Values estimated by a neural network for materials that may not exist (not first-principles results).

Calculations on hexagonal V$_3$CrCoIrO$_{13}$ in No. 188 with ML-r2SCAN+U yield an average volume per atom of 12.2 Å³/atom.